Estimates from a network trained on simulations for real and hypothetical materials (not calculations).

Calculations on LaScRuGe2 [I-4m2, #119] with ML-r2SCAN meta-GGA yield a second-order elastic constant C66 of 62.7 GPa. Calculations on Cu2NiF9 [C2, #5] with ML-r2SCAN+U yield a second-order elastic constant C66 of 57.0 GPa. With ML-r2SCAN meta-GGA, we obtain for SrLa4Ni5 [P4/mmm, #123] a second-order elastic constant C66 of 19.5 GPa. Calculations on CoPt5Sb [P4/mmm, #123] with ML-r2SCAN meta-GGA yield a second-order elastic constant C66 of 104.8 GPa. With ML-r2SCAN meta-GGA, we obtain for La2Ni4As3Bi [P-4m2, #115] a second-order elastic constant C66 of 43.8 GPa. Calculations on La6Zn4In5Ga2Co2 [P4mm] with ML-r2SCAN meta-GGA yield a second-order elastic constant C66 of 41.9 GPa. With ML-r2SCAN meta-GGA, we obtain for Mn3Ga5 [I4/mmm, #139] a second-order elastic constant C66 of 57.9 GPa. With ML-r2SCAN meta-GGA, we obtain for Sr2IrCu3Ge4 [P-4m2, #115] a second-order elastic constant C66 of 27.6 GPa.